These calculated values have been blurred a little, so none is exact

Crystal; Symmetry; System; Functional; Remark; Result
baddeleyite-type HfO2; -; pair made of a H interstitial and a Ca dopant on a Hf site; approximate HSE06 hybrid DFT; the host may rearrange around Ca_Hf(0); binding energy Eb for neutral defects (energy cost of separating the pair) 4.44 eV
4H-SiC; -; pair made of a Si-on-C antisite defect and a Ge dopant on a Si site; approximate HSE06 hybrid DFT; Ge_Si–Si_C(0) can rearrange into a lower defect; binding energy Eb for Ge_Si^{0} + Si_C^{0} ⇌ (Ge_Si–Si_C)^{0} (energy cost of separating the pair) 0.03 eV
zircon (ZrSiO4); -; pair made of a vacancy on the O sublattice and a vacancy on the O sublattice; approximate HSE06 hybrid DFT; -; (3-/2-) triple acceptor level above the valence band 6.15 eV
wurtzite GaN; P6_3mc, No. 186; pair made of a F interstitial and a Li dopant on a Ga site; approximate HSE06 hybrid DFT; Li_Ga–F_i can rearrange into a lower defect; (2-/1-) double acceptor level below the conduction band 1.88 eV